Learned estimates of DFT results for real and hypothetical materials (not calculations):

NbIr(110) on PbCl2(100) by ML-r2SCAN+rVV10 (remark: this method failed a lab check) => work of separation 1.4 J/m²